Cu6 In1 Mg1 (P-6m2) / ML-DFT (r2SCAN) / interband contribution to ε2 at 5 eV: 5.62